Predictions of a model fitted to DFT for materials that may not exist (not calculations)

ML-r²SCAN+rVV10 predicts that amorphous Zr–Ti–Mg–O (17.6 at.% Zr, 10.8 at.% Ti, 7.5 at.% Mg and 64.2 at.% O) (remark: a learned potential made the glass) has a formation energy per atom of -3.44 eV/atom.
ML-r²SCAN+rVV10 gives P4mm PbTiO3(100) on P63/mmc WSe2(0001), fit 2 (remark: this method failed a lab check) a work of separation of 0.47 J/m^2.
ML-r²SCAN predicts that Sr8Ga2As3Pd6 (10-1) (C2/m, monoclinic) has an electron work function of 2.64 eV.
ML-r²SCAN gives C in Pt at 850 K an intergranular segregation free energy of -0.31 eV.
ML-r²SCAN gives the crystalline Ta3NbN4/amorphous Al2O3 interface (remark: a learned potential made the glass; this method failed a lab check) an effective work function of 4.99 eV.
ML-r²SCAN predicts that a Nb3Ga/GaN(10-10) Schottky contact has an interfacial energy σ of 1.11 J/m^2.
ML-r²SCAN+rVV10 with HSE06 band edges predicts that Cd on In's site in YMg2Zn3In2Te2As5 (P-1) (in the growth that favours it most) (remark: further charges may be stable) has a defect formation enthalpy with the Fermi energy at midgap of 0.08 eV.
an ML model of a dielectric-dependent hybrid with spin–orbit coupling predicts that KNbO3/Ba0.5Sr0.5HfO3 on KTaO3(001) (remark: this method failed a lab check) has a CBO (second layer relative to the first layer) of 2.74 eV.
ML-r²SCAN gives Y2MgS4 (001) (Pnma, orthorhombic) a surface energy γ of 0.68 J/m^2.
ML-r²SCAN and r²SCAN+rVV10 gives ordered Na0.5Li0.5InTe2 (Cm, monoclinic) a high-frequency relative permittivity of 6.64.
ML-r²SCAN predicts that Ta5Ga2MoC4 (Pmmn) has a ΔHf of -0.54 eV/atom.
ML-r²SCAN+rVV10 gives a film of MnGa(101) (P4/mmm) on MgMoN2(10-12) (P63/mmc) (remark: this method failed a lab check) a work of separation of 2.41 J/m^2.